Predictions of a model fitted to DFT for possibly hypothetical materials (not simulated directly)

[an ML model of a learned potential] amorphous Sb48Sc30Ti22 oxide: mass per unit volume = 4.4 g/cm3
[ML-DFT-r2SCAN] Ti4AuO2Te (Pc): plasma frequency ω_p = 2.1 eV